Machine-learning estimates, not calculations

We ran ML-r2SCAN+rVV10 on P63/mmc Nd(0001) on I41md NbP(101) and found that its ideal work of separation (W_sep) is 3.4 J/m^2.
We ran ML-r2SCAN+rVV10 on a film of Mo (100) on RbTbSe₂ (101̄4) (remark: this method failed a lab check: work of separation) and found that its ideal work of separation (W_sep) is 1.5 J/m^2.
We ran ML-r2SCAN+rVV10 on a film of monoclinic Al₂O₃ (100) on MnF₂ (100) and found that its ideal work of separation (W_sep) is 0.6 J/m^2.
We ran ML-r2SCAN+rVV10 on a film of VIr₃ (100) on hexagonal GaN (112̄0) (remark: this method failed a lab check: work of separation) and found that its ideal work of separation (W_sep) is 4.2 J/m^2.